Surrogate-model predictions for materials that may not exist

Crystal & Symmetry & Method & Estimated absorption onset relative to the band gap [eV] \\
\hline
monoclinic SnMg25Se27 & Cm & ML-r2SCAN+rVV10 shifted to the HSE06 gap & 0.160 \\